Within ML-r2SCAN+rVV10, the Sr2NI(11-20) surface (R-3m) is found to have a valence band maximum below the vacuum level of 3.36 eV.
the HgMoO4(110) surface (C2/c) (from the bulk band edges) was studied in ML-r2SCAN meta-GGA, where its valence band maximum below the vacuum level equals 7.44 eV.
Sr2Ti2VP3O16 (C2/c) was studied in ML-r2SCAN meta-GGA, where its average linear thermal expansion coefficient at 300 K equals 7.0 ppm/°C.
ThMnN2 (Pnma) was studied in ML-r2SCAN meta-GGA, where its predicted band gap E_g equals 0.11 eV.
Within ML-r2SCAN meta-GGA, Y7Ta2TiNbIr6 (P1) is found to have a shear modulus of 46.8 GPa.
monolayer MoS2 on Cd(10-10) was studied in ML-r2SCAN+rVV10, where its work per unit area to rigidly separate the interface equals 0.44 J/m².
Within ML-r2SCAN meta-GGA, a single tellurium impurity atom in fcc Ag is found to have a heat of solution with respect to the pure elemental solute of 0.27 eV.
a Nb3In/Ga2AsP(001) Schottky contact was studied in ML-r2SCAN with HSE06 band edges (remark: this method failed a lab check), where its E_c − E_F at the interface equals 0.98 eV.
AlAs0.3125Sb0.6875/Al0.25Ga0.75As0.9375Sb0.0625 on GaAs(001) was studied in ML-HSE06 + SOC (remark: this method failed a lab check), where its valence-band edge of AlAs0.3125Sb0.6875 above that of Al0.25Ga0.75As0.9375Sb0.0625 equals 0.48 eV.
YCuMg2Se4 (R3m) was studied in ML-r2SCAN+rVV10, where its shear modulus equals 30.0 GPa.
Within ML-r2SCAN+rVV10 with HSE06 band edges, SrCaGe(001) grown on YPSe4(100) [I4_1/amd] is found to have a valence-band edge of SrCaGe above that of YPSe4 of 1.57 eV.
TiAl(101)/SrIn2P2(0001) was studied in ML-r2SCAN+rVV10 (remark: this method failed a lab check), where its work of interfacial separation equals 2.21 J/m².